# Surrogate-model predictions for real and hypothetical materials

Zr2Ti5NbCu2 (space group P-1); ML-DFT (r2SCAN); interband ε_2 at 2 eV: 24.2
NdNb7O19 (space group P-6c2); ML-hybrid DFT (HSE06) (remark: 4f levels left out); predicted direct gap E_g,dir with spin-orbit coupling included: 3.92 eV
Hf2Pd2Si3 (space group C2/m); ML-DFT (r2SCAN); R at λ = 550 nm: 50.6 %
BiGe4S5 (space group Immm); ML-r2SCAN+rVV10; T_D: 239 K